Compound	Symmetry	Functional	Result
silicon scandium oxynitride glass (Sc/(Si+Sc) = 0.18, N/(N+O) = 0.28)	-	an ML model of a learned potential	specific mass 2.71 g cm⁻³
trigonal Ti₆TePdN₂	P3̄m1, #164	ML-r²SCAN	E_form -1.04 eV per atom
tetragonal NaLiTl₈Te₅Cl₅	I4/mmm, #139	ML-r2SCAN+rVV10	shear modulus G 12.2 GPa
Sc2AuAl	Amm2	ML-r²SCAN	E_form -0.67 eV per atom